# Estimates from a network trained on simulations

rhombohedral Zr5Ca2C3 [R-3m, rhombohedral], (01-15) face
functional: ML-r²SCAN
WF: 3.09 eV

(Li,Mo)O_x-inserted amorphous SiO2/HfO2 (inserted cations: 50% Li, 50% Mo)
functional: ML-r²SCAN
remark: a learned potential made the glass; this method failed a lab check; the HfO2 is largely crystalline
ΔVt: -0.761 V

LaRuGe4 [I4/mcm]
functional: ML-r²SCAN
plasma frequency ω_p: 3.04 eV

Zn2SnO4(100) [spinel (110)] deposited on CsS(101)
functional: ML-r²SCAN+rVV10 with HSE06 band edges
valence band step from CsS to Zn2SnO4: -1.41 eV

tetragonal SrLu2PtO5 [P4/mbm, tetragonal], Na_Sr center
functional: ML-HSE
remark: further charges may be stable
acceptor ionization energy (0/-): 0.38 eV

LiB6 [Pm-3m], (100) surface
functional: ML-r²SCAN
WF: 3.71 eV

cubic Rh24Al7Ge [Fm-3m, cubic]
functional: ML-r²SCAN
bulk modulus B: 241 GPa

orthorhombic WRe8C [Pmn21, orthorhombic]
functional: ML-r²SCAN
direction-averaged coefficient of linear thermal expansion (CLTE) at 300 K: 5.2 ×10⁻⁶ K⁻¹